Estimates, from a fitted model

# ML-estimated rigidity [GPa]; ML-estimated modulus of elasticity [gigapascals]
AgYF4 | 29.2 77
Ta$_2$CO | 144 358
CaDy$_2$Al$_8$Si$_6$O$_{28}$ | 94 238
Cs$_2$Te$_4$O$_{13}$ | 48.7 128
TaCoPd | 91 251
Ba$_{0.42}$Ni$_4$Sb$_{8.03}$Sn$_{3.97}$ | 43.0 109
Yb$_{0.83}$Nd$_{0.17}$VO$_4$ | 53 144
BaMg(SiO$_3$)$_2$ | 47.0 116
Mg$_2$Si$_{0.44}$Sn$_{0.55}$Bi$_{0.0092}$Ho$_{0.0008}$ | 38.9 88
BaMgGe$_2$O$_6$ | 44.8 115
Ti$_3$Si$_{0.26}$Ge$_{0.74}$C$_2$ | 133 317
GdY$_2$ | 23.7 59
Cs$_2$B$_3$ [I4/mmm] | 13.6 33.6
W$_{0.9}$Cr$_{0.1}$ | 154 385
V$_3$Ge$_2$ | 93 226
Lu$_3$TiGa$_3$Cu$_2$O$_{13}$ | 65 175